Machine-learning estimates, not calculations

We ran ML-HSE06 on the N_C-Te_C complex in 4H-SiC and found that its neutral-state association energy is 0.52 eV.
We ran ML-predicted HSE06 on the 1NN complex of interstitial Cu with Si at a site normally held by Ga in β-Ga2O3 and found that its Fermi-level-dependent binding energy at the conduction band's bottom is 0.66 eV.
We ran ML-estimated HSE06 on substitutional Y on the Ga sublattice beside a F atom occupying an As site in In0.5Ga0.5As, with In and Ga in alternate (001) planes (the real alloy is mostly random) and found that its binding energy at E_F = the valence band's top is 0.82 eV.
We ran ML-HSE06 on the Na interstitial next to the Mg_Zr substitutional defect in m-ZrO2 and found that its binding energy (positive if they attract) (Mg_Zr(0) + Na_i(+1) → Mg_Zr–Na_i(+1)) is 0.53 eV.
We ran ML-HSE06 on Al on Mg's site next to In on Mg's site in rock-salt MgO and found that its binding energy for Al_Mg(+1) + In_Mg(+1) → Al_Mg–In_Mg(+2) is -0.41 eV.
When the 1NN complex of Cl on the C sublattice with the P-on-C substitution in diamond is calculated with ML-estimated HSE06, the equilibrium binding energy at the valence band's top is -3.25 eV.
When a nearest-neighbor pair of a nickel interstitial and a tin atom occupying an indium site in zinc-blende InP is calculated with ML-HSE06, the binding energy (Fermi level at the valence band's top) is -0.64 eV.
When one F atom in place of a host N atom next to the Ni_i defect in wurtzite GaN is calculated with ML-predicted HSE06, the pair binding energy (F_N(0) + Ni_i(0) → F_N–Ni_i(0)) is 0.75 eV.
We ran ML-HSE06 on Sr on Ga's site next to Te on As's site in zinc-blende GaAs in F-43m and found that its binding energy with pair and constituents neutral is 1.69 eV.
When substitutional C on the O site paired with Na at an interstitial site at nearest-neighbour distance in wurtzite ZnO is calculated with ML-estimated HSE06, the binding energy (attraction positive) for C_O(+4) + Na_i(+1) → C_O–Na_i(+5) is -1.2 eV.
We ran ML-HSE06 on the Li_Ti-N_i complex in anatase TiO2 and found that its binding energy of the neutral pair is 3.85 eV.
We ran ML-predicted HSE06 on the 1NN complex of Al at a site normally held by B with the Ta_B substitutional defect in bulk hexagonal BN and found that its pair binding energy at total charge -2 is 1.25 eV.
When an Ag_Si substitution paired with a V_Si vacancy in silicon is calculated with ML-HSE06, the binding energy when E_F lies at mid-gap is 3.18 eV.
When the Mg_Hf substitutional defect immediately neighbouring Re substituting for Hf in monoclinic HfO2 is calculated with surrogate HSE06, the binding energy (positive if they attract) (Mg_Hf(-2) + Re_Hf(+2) → Mg_Hf–Re_Hf(0)) is 1.14 eV.
We ran ML-HSE06 on indium on the germanium site next to silicon at a germanium site in diamond-cubic Ge and found that its complex binding energy for total charge -1 is 0 eV.
When Cu on Si's site next to Ge on Si's site in low quartz (SiO2) is calculated with ML-HSE06, the binding energy (positive if they attract) (Cu_Si(-2) + Ge_Si(0) → Cu_Si–Ge_Si(-2)) is 0.19 eV.
When an Y atom occupying an In site beside a F_O substitution in bixbyite In2O3 is calculated with surrogate HSE06, the neutral complex dissociation energy is 0.1 eV.
When a complex of substitutional W on the Zr site and Ag on the Hf sublattice at nearest-neighbour separation in Hf0.5Zr0.5O2 in hafnia's polar orthorhombic form, with Hf and Zr in alternate (001) planes is calculated with ML-predicted HSE06, the binding energy in the neutral charge state is 5.28 eV.
When a nearest-neighbor pair of a Mg atom occupying a Si site and C in place of one N atom in beta-Si3N4 in P63/m is calculated with ML-predicted HSE06, the fixed-charge binding energy (q = 0) is 1.28 eV.
When one Cu atom in an interstitial position directly beside the Sn_Al substitutional defect in alpha-Al2O3 in R-3c is calculated with estimated HSE06, the binding energy (positive if they attract) (between neutral defects) is 3.14 eV.
When substitutional Sc on the Zr site paired with substitutional La on the Zr site at nearest-neighbour distance in ZrSiO4 in I41/amd is calculated with ML-HSE06, the neutral binding energy is 0.43 eV.
When Ti on the Mo sublattice and one Ca atom in place of a host Mo atom side by side in 2H-MoS2 in P63/mmc is calculated with surrogate HSE06, the binding energy (positive if they attract) (between neutral defects) is 0.86 eV.
We ran estimated HSE06 on Cu substituting for Ti and substitutional Mg on the Ti site on neighbouring sites in tetragonal SrTiO3 and found that its energy gain upon Cu_Ti(-1) + Mg_Ti(0) → Cu_Ti–Mg_Ti(-1) is 0.58 eV.
We ran ML-predicted HSE06 on a single K interstitial immediately neighbouring Sn at a site normally held by Al in wurtzite AlN and found that its stabilization energy of the pair in Sn_Al(-1) + K_i(+1) → Sn_Al–K_i(0) is 1.05 eV.
When Be on the Sn site next to a K atom at an interstitial site in rutile SnO2 in P42/mnm is calculated with ML-predicted HSE06, the charge-neutral pair binding energy is 3.02 eV.
We ran surrogate HSE06 on a complex of a sodium interstitial and an oxygen interstitial in zinc-blende SiGe in F-43m (an ordered alloy) and found that its charge-conserving binding energy for Na_i(+1) + O_i(0) → Na_i–O_i(+1) is 0.33 eV.
We ran ML-estimated HSE06 on a complex of a boron atom occupying a gallium site and cadmium at an indium site in InGaZnO4 in P2/m (an ordered alloy) and found that its complex binding energy for total charge +1 is 0.34 eV.
When the nearest-neighbour pair of I occupying one Se site and an interstitial O atom in 2H-WSe2 in P63/mmc is calculated with ML-HSE06, the energy released by the reaction I_Se(+1) + O_i(-2) → I_Se–O_i(-1) is 0.93 eV.
When a complex of Mg in place of one Be atom and a Nb atom occupying a Be site in wurtzite BeO in P63mc is calculated with surrogate HSE06, the energy released by the reaction Mg_Be(0) + Nb_Be(0) → Mg_Be–Nb_Be(0) is 0.45 eV.
We ran ML-HSE06 on one B atom in place of a host Si atom in the first coordination shell of As at a site normally held by Si in Si2N2O in Cmc21 and found that its binding energy of the complex formed via As_Si(+1) + B_Si(0) → As_Si–B_Si(+1) is 0.31 eV.